Estimated by a model fitted to DFT

Crystal; Symmetry; Case; Theory; Result
α-Al2O3; R-3c; Ti_Al-K_i pair; ML-predicted HSE06; binding energy of the complex formed via Ti_Al(0) + K_i(+1) → Ti_Al–K_i(+1) 0.18 eV
quartz-type GeO2; -; extra Be atom between lattice sites as a nearest neighbour of P at a site normally held by Ge; ML-estimated HSE06; equilibrium binding energy at mid-gap -1.21 eV
monoclinic HfO2; -; nearest-neighbour configuration of a single Nb atom replacing Hf and the Ta-on-Hf substitution; ML-predicted HSE06; E_B (neutral) 0.37 eV
β-Si3N4; P63/m; C at a site normally held by Si immediately neighbouring the Zn_Si substitutional defect; surrogate HSE06; energy lowering upon pairing, C_Si(-2) + Zn_Si(-2) → C_Si–Zn_Si(-4) -1.12 eV
bixbyite In2O3; Ia-3; nearest-neighbor pair of a vacancy on the O site and S in place of one O atom; ML-predicted HSE06; binding energy when E_F lies at the host's own trapped hole's level -2.74 eV
zinc-blende AlAs; F-43m; Ga_Al-Sn_Al pair; estimated HSE06; binding energy evaluated at the valence band's top 0.02 eV
zinc-blende GaAs; -; S on As's site next to Sc on Ga's site; estimated HSE06; energy gain upon S_As(+1) + Sc_Ga(0) → S_As–Sc_Ga(+1) 0.28 eV
Hf0.5Zr0.5O2 in hafnia's polar orthorhombic form, with Hf and Zr in alternate (001) planes; -; manganese replacing a zirconium atom paired with the oxygen vacancy; ML-HSE06; binding energy (positive if they attract) (Mn_Zr(-3) + v_O(-1) → Mn_Zr–v_O(-4)) 0.44 eV
rutile TiO2; P42/mnm; 1NN complex of a single S atom replacing O with Mn occupying one Ti site; ML-HSE06; complex binding energy with E_F at mid-gap 0.19 eV
fluorite CaF2; -; first-neighbour pair formed by one Cl atom in place of a host F atom and W on the Ca sublattice; ML-predicted HSE06; binding energy (attraction positive) for Cl_F(0) + W_Ca(-2) → Cl_F–W_Ca(-2) 1.14 eV
zinc-blende CdTe; -; first-neighbour pair formed by one N atom in place of a host Te atom and one N atom in place of a host Te atom; ML-HSE06; equilibrium binding energy at the valence band's top -0.34 eV
zinc-blende InP; -; Sn substituting for In in the first coordination shell of N at a site normally held by P; estimated HSE06; stabilization energy of the pair in N_P(0) + Sn_In(+1) + 2 e⁻ → N_P–Sn_In(-1) 0.02 eV
α-quartz SiO2; P3221; Ag on Si's site next to interstitial Cu; ML-HSE06; binding energy (positive if they attract) (Fermi level at the conduction band's bottom) 0.06 eV
wurtzite AlN; -; Mg_Al-P_Al complex; surrogate HSE06; energy gain upon Mg_Al(-1) + P_Al(+2) → Mg_Al–P_Al(+1) 1.22 eV
InGaZnO4; P2/m; Ge on Ga's site next to N on O's site, an ordered alloy; ML-estimated HSE06; binding energy of the neutral pair 1.6 eV
β-Ga2O3; -; vacancy of O next to interstitial Li; ML-estimated HSE06; pair binding energy for a Fermi level at the conduction band's bottom 0.17 eV
wurtzite GaN; -; interstitial Ga atom immediately neighbouring O substituting for N; estimated HSE06; binding energy for O_N(+1) + Ga_i(+3) → O_N–Ga_i(+4) -1.9 eV
monoclinic ZrO2; P21/c; Sn substituting for Zr beside Si on the Zr site; surrogate HSE06; fixed-charge binding energy (q = 0) 0.31 eV
4H-SiC; -; complex of Bi at a site normally held by C and substitutional B on the C site at nearest-neighbour separation; ML-predicted HSE06; binding energy associated with B_C(-1) + Bi_C(-1) → B_C–Bi_C(-2) 0.01 eV
silicon; -; Cu_i defect and Te substituting for Si side by side; ML-predicted HSE06; binding energy (Fermi level at mid-gap) -0.02 eV
sinoite (Si2N2O); -; nearest-neighbor pair of a Na interstitial and a vacancy on the N site; surrogate HSE06; binding energy (positive if they attract) (between neutral defects) 4.44 eV
diamond-cubic Ge; Fd-3m; Te_Ge-V_Ge pair; ML-estimated HSE06; pair binding energy (Te_Ge(+2) + v_Ge(-2) → Te_Ge–v_Ge(0)) 2.06 eV
zinc-blende GaSb; -; complex of a Fe_Ga substitution and a N atom at an interstitial site; ML-estimated HSE06; binding energy when E_F lies at the conduction band's bottom -0.08 eV
zinc-blende SiGe; F-43m; nearest-neighbor pair of a potassium interstitial and antimony in place of one germanium atom, an ordered alloy; ML-HSE06; binding energy evaluated at mid-gap -0.28 eV
periclase (MgO); -; Ti on Mg's site next to interstitial C; ML-HSE06; energy lowering upon pairing, Ti_Mg(+2) + C_i(+1) → Ti_Mg–C_i(+3) -0.59 eV
α-SnO; P4/nmm; nearest-neighbor pair of Si in place of one O atom and Al on the Sn site; estimated HSE06; binding energy of the +3 complex 2.07 eV
molybdenite (MoS2); P63/mmc; P on the S site next to Sr replacing a Mo atom; ML-predicted HSE06; Fermi-level-dependent binding energy at the conduction band's bottom -0.94 eV
BN; F-43m; complex of a Ti atom occupying a B site and interstitial H; estimated HSE06; fixed-charge binding energy (q = -1) 1.59 eV
A-La2O3; -; Li at an interstitial site in the first coordination shell of one N atom in an interstitial position; surrogate HSE06; binding energy associated with Li_i(+1) + N_i(+2) → Li_i–N_i(+3) -0.06 eV
2H-WSe2; -; nearest-neighbour configuration of a single Mo atom replacing W and the Al-on-W substitution; ML-HSE06; binding energy (attraction positive) for Al_W(0) + Mo_W(0) → Al_W–Mo_W(0) -0.03 eV
cubic GaP; -; substitutional F on the P site as a nearest neighbour of the O_P substitutional defect; surrogate HSE06; binding energy (positive if they attract) (F_P(0) + O_P(+1) → F_P–O_P(+1)) 0.99 eV
tetragonal SrTiO3; I4/mcm; nearest-neighbor pair of an extra, interstitial N atom and Fe on the Ti site; estimated HSE06; E_B (neutral) 1.32 eV